{"formula": "Al2 Bi3 Cs2", "sg": "Pbca", "xc": "ML-r2SCAN+rVV10", "shear modulus [GPa]": 9.3}
{"formula": "Fr4 Hg1 Sb2(11-26)", "sg": "R-3m", "xc": "ML-r2SCAN+rVV10", "ionization potential [eV]": 2.43}
{"formula": "Li2 Mg1 Si1", "sg": "P-43m", "case": "Al incorporated on the Mg sublattice", "xc": "ML-r2SCAN with HSE06 band edges", "remark": "further charges may be stable", "ε(+/0) − Ev [eV]": 0.45}
{"formula": "La(111) on WB(110) (α-MoB structure)", "xc": "ML-r2SCAN+rVV10", "remark": "this method failed a lab check", "interfacial cleavage energy [J/m2]": 3.10}
{"formula": "Ba2Ca4SnSe8", "sg": "P-6c2", "xc": "ML-r2SCAN+rVV10", "effective hole mass [mₑ]": 1.35}
{"formula": "At1 I3 K4", "sg": "Cmmm", "xc": "ML-r2SCAN+rVV10", "CBM effective mass [mₑ]": 0.34}
{"formula": "Cd3 Mg8 S12 V1", "sg": "P1", "xc": "ML-r²SCAN", "estimated electronic band gap [eV]": 1.24}
{"formula": "PbSeO3", "sg": "P21/m", "case": "(201) surface", "xc": "ML-r2SCAN+U", "ionization potential [eV]": 6.04}